Surrogate-model predictions

| Formula | Functional | Work of separation W_sep [J/m2] |
|---|---|---|
| Fm-3m Rh2P(111)/P6/mmm YB2(10-11) | ML-predicted r²SCAN+rVV10 | 2.88 |
| P6/mmm AlB2(0001)/P63/mmc Hf(0001) | ML-predicted r²SCAN+rVV10 | 5.83 |
| Fdd2 Ag2O3(010)/P21/c SrNb2O6(101) | ML-predicted r²SCAN+rVV10 | 1.73 |
| Pnma PdGe(101)/P63/mmc PdTe(10-10) | ML-predicted r²SCAN+rVV10 | 1.34 |